Predictions of a model fitted to DFT (not simulated directly)

With ML-r2SCAN+U, we obtain for Ag2V3O8 (P4bm) (remark: without LO-TO splitting) a highest zone-center phonon of 970 cm⁻¹.